ML estimates for real and hypothetical materials (not first-principles results)

Within ML-r2SCAN, Fe38Co26B20Si16 metallic glass (remark: a learned potential made the glass) is found to have a formation energy E_f of -0.09 eV per atom.